Throughout this document, values are a machine-learned model's estimates of what the named functional would produce, not calculations or measurements. Some random noise has been added.

We report the surrogate HSE06 binding energy (positive if they attract) (between neutral defects) for the iron-indium pair (Fe_Mo–In_Mo) in molybdenite (molybdenum(IV) sulfide) (P6₃/mmc) as 0.5 eV.
Method: surrogate HSE06; property: complex binding energy (positive means attraction) for neutral pair from neutral constituents; structure: a vacancy of In next to Cr on In's site in bixbyite In2O3 (Ia-3); value: 2.21 eV.
For the binding energy E_b (positive = bound) for neutral defects of molybdenum in an interstitial position next to scandium in an interstitial position in monoclinic hafnium oxide (P21/c), surrogate HSE06 yields -0.2 eV.
We report the surrogate HSE06 pair binding energy (neutral charge states, negative if unbound) for the Bi_Mo substitutional defect directly beside a single Bi atom replacing Mo in monolayer MoTe2 as 0.9 eV.
With exchange and correlation described by surrogate HSE06, the Eb for neutral defects (isolated defects minus complex) for Mn on Al's site next to S on N's site in wurtzite AlN (P63mc) is about 1.27 eV.
The binding energy of the complex (neutral pair from neutral constituents, energy released on pairing) obtained with surrogate HSE06 for a Mo(Ce)-C(Ce) pair in ceria (cerium(IV) oxide) (#225) is 0.7 eV.
Surrogate HSE06 predicts the pairing energy (isolated defects minus complex) for neutral pair from neutral constituents for substitutional H on the O site paired with substitutional Se on the O site (H_O–Se_O) in bromellite (beryllium oxide) to be 0.13 eV.
The short answer is that the surrogate HSE06 binding energy of the complex (neutral defects, positive if bound) for a tantalum–tantalum defect pair (Ta_Si–Ta_i) in 4H-silicon carbide is about 1.5 eV.
The predicted pair binding energy (energy of the isolated neutral defects minus that of the neutral pair) for monolayer MoTe2 with an added Ni atom on top of the layer sitting right next to substitutional N on the Mo site, using surrogate HSE06, is 2.4 eV.
The surrogate HSE06 functional places the binding energy (cost of moving the two defects far apart, all species neutral) for a defect pair in monolayer WS2 with one Al atom adsorbed on the sheet next to one Co atom in place of a host W atom at 3.0 eV.
Result for the complex formed by an Au-for-Cu substitution and a Re-for-Cu substitution in cuprite (Cu$_2$O), surrogate HSE06 level, binding energy (positive if they attract) (between neutral defects): 1.5 eV.
[surrogate HSE06] The pair binding energy for neutral defects (positive means attraction) for the vacancy-Na pair (Vac_P–Na_Ga) in zinc-blende GaP is 3.7 eV.
Surrogate HSE06 | the Y_{In}-Na_{Ga} associate in CuAu-I ordered In₀.₅Ga₀.₅As (modeled as an ordered alloy) | binding energy of the complex (neutral pair from neutral constituents, isolated defects minus complex) | 0.34 eV
For interstitial Pd next to interstitial Zn in theta-Al2O3 (C2/m), the pairing energy for neutral defects (positive = bound) expected from surrogate HSE06 is 1.1 eV.
Question: For S on O's site next to interstitial Zn in hexagonal La2O3 (P-3m1), what is the complex binding energy (energy released on pairing) for neutral defects in surrogate HSE06? Answer: 0.11 eV.
Method: surrogate HSE06; property: binding energy (positive if they attract) (between neutral defects); structure: a zirconium interstitial defect neighboring a silver substitutional (Zrᵢ–Ag_C) in C (Fd-3m, #227); value: 4.03 eV.
Result for the S-P pair (S_Sb–P_Sb) in gallium(III) antimonide-I, surrogate HSE06 level, binding energy (positive if they attract) (between neutral defects): 0.26 eV.
